AgTaBr₆(102) surface (P4₂/mcm, #132) by ML-r2SCAN meta-GGA => estimated electronic band gap of the surface 1.60 eV
C₂₈H₂₆Ga₂Cl₄O₁₀(011) surface (P1̄, #2) by ML-r2SCAN+rVV10 => estimated electronic band gap of the surface 3.03 eV